Machine-learning estimates for possibly hypothetical materials

ML-r²SCAN+SOC run on monoclinic CuK₃At₃Cl₈ (space group P2₁/c, No. 14) finished: conduction-band spin-splitting coefficient α = 0.000 eV Å